{"formula": "TiW4SiB2", "sg": "I4/mcm", "case": "(001) surface", "xc": "ML-r2SCAN meta-GGA", "surface energy [J m-2]": 3.1}
{"formula": "rhombohedral CeO6Sr4", "sg": "R-3c", "case": "(0001) slab, from the bulk band edges", "xc": "ML-r2SCAN meta-GGA", "ionisation energy [eV]": 4.2}
{"formula": "tetragonal FeGa", "sg": "P4/mmm", "case": "(001) slab", "xc": "ML-r2SCAN meta-GGA", "vacuum work function [eV]": 4.2}
{"formula": "LiBaMgYGeN4", "sg": "P2/m", "xc": "ML-r2SCAN meta-GGA", "compression modulus [GPa]": 110}